tantalum(V) nitride (110)–cobalt aluminide (110) interface by ML-r2SCAN+rVV10 with HSE06 band edges → φ_Bn 0.39 eV
magnesium fluoride (110)–gallium(010) interface by ML-r2SCAN+rVV10 with HSE06 band edges → φ_Bn 2.93 eV
potassium bromide (001)–ruthenium(0001) interface by ML-r2SCAN+rVV10 with HSE06 band edges → φ_Bn 2.16 eV
YLF(112)–cobalt(0001) interface by ML-r2SCAN+rVV10 with HSE06 band edges → φ_Bn 4.19 eV
Pt(111) on Sc2O3(110) (bixbyite structure) by ML-r2SCAN+rVV10 with HSE06 band edges → φ_Bn 3.06 eV
Zr-terminated strontium zirconate (101)–aluminum(111) interface by ML-r2SCAN+rVV10 with HSE06 band edges → φ_Bn 1.31 eV
molybdenum trioxide (100)–silver(111) interface by ML-r2SCAN+rVV10 with HSE06 band edges → φ_Bn 0.41 eV
zinc gallate (001)–silver(001) interface by ML-r2SCAN+rVV10 with HSE06 band edges → φ_Bn 1.02 eV
vanadium pentoxide (001)–silver(001) interface by ML-r2SCAN+rVV10 with HSE06 band edges → φ_Bn 0.53 eV
yttrium oxyfluoride (0001)–iridium(111) interface by ML-r2SCAN+rVV10 with HSE06 band edges → φ_Bn 4.00 eV
strontium fluoride (110)–lead(001) interface by ML-r2SCAN+rVV10 with HSE06 band edges → φ_Bn 4.14 eV
lanthanum aluminate (10−14)–hafnium(0001) interface by ML-r2SCAN+rVV10 with HSE06 band edges → φ_Bn 0.92 eV